Machine-learning estimates, not calculations

When the Ti3AlC2(0001)/Zr5Al3C(0001) interface is calculated with surrogate r2SCAN+rVV10, the work of interfacial separation is 3.66 J/m^2.
We ran surrogate r2SCAN+rVV10 on Cr(110) bonded to MgF2(110) (rutile type) (remark: this method failed a lab check: a work of adhesion's change between two substrates) and found that its work of separation (WoS) is 0.84 J/m^2.
We ran surrogate r2SCAN+rVV10 on the BaMoO4(112)/LaNbO4(010) interface and found that its work of interfacial separation is 0.98 J/m^2.
We ran surrogate r2SCAN+rVV10 on the ScAlN2(010) [wurtzite (10-10)]/RbO(001) interface and found that its work of interfacial separation is 0.33 J/m^2.
We ran surrogate r2SCAN+rVV10 on I41/amd HfSiO4(100) on Fm-3m LiI(110) and found that its work of interfacial separation is 1.08 J/m^2.
When P-3m1 Nd2O2S(0001) on Pmn21 Ag3AsS4(010) is calculated with surrogate r2SCAN+rVV10, the work of interfacial separation is 0.63 J/m^2.
We ran surrogate r2SCAN+rVV10 on the LaMg3(100)/NbGa3(001) interface and found that its work of interfacial separation is 2.25 J/m^2.
When the TmIn3(111)/PdTe(0001) interface is calculated with surrogate r2SCAN+rVV10, the work of interfacial separation is 2.07 J/m^2.